Estimates, from a fitted model

For each compound: ML-estimated maximum zone-centre phonon frequency [cm⁻¹]; ML-estimated Debye temperature [K]; ML-estimated bulk modulus [GPa]; ML-estimated thermal conductivity [W m⁻¹ K⁻¹]
Rb₃Ge₂Br₉ (P6₃/mmc, No. 194) is 247, 137, 12.5, 0.457
Li₃Tl₂S₆O₁₈ is 1204, 274, 23.7, 1.23
Tm₀.₉₉Ho₀.₀₁AsO₄ is 902, 442, 146, 8.6
TbRu₀.₅Cu₀.₅Ge is 245, 326, 110, 10.3
OClN (Pmmn) is 1585, 176, 7.8, 2.75
Sn₄Zn₃CaO₁₂ is 738, 511, 183, 3.43
Sb₂O₂S is 580, 249, 28.4, 1.86
Co4Cu3Te6W3O28 is 910, 314, 64, 1.37
Ti₃Tl₃Cl₁₁ is 368, 153, 18.4, 0.61
AgLiTe₂ is 254, 158, 34.4, 13.7
CeSi₀.₉₆Ge₀.₀₄Ru is 349, 258, 72, 9.1
Li2Mn(WO4)2 is 897, 389, 112, 2.35
Cd₂Ge is 144, 231, 59, 12.1
Hg0.87Cd0.13Se is 188, 150, 54, 0.75
In₇As₁₀.₉₂P₀.₀₈O₃₈ is 939, 399, 84, 8.1
ZrC0.98N0.02 (F-43m) is 480, 709, 227, 35.6
Rb₂TeF₆ is 543, 190, 19.2, 0.81
Zn₂LaSNO₅ is 1319, 362, 81, 1.65
C₂LiMn is 1139, 626, 105, 18.3
AgSeO₄ is 873, 236, 38.3, 3.28
VCoO₄ is 919, 515, 85, 5.8
ZrNSi (I4₁/amd, No. 141) is 531, 627, 182, 32.1
La₂RbN₂Cl is 547, 236, 52, 1.60
O₂KMnP₆N₆ is 1210, 455, 64, 4.24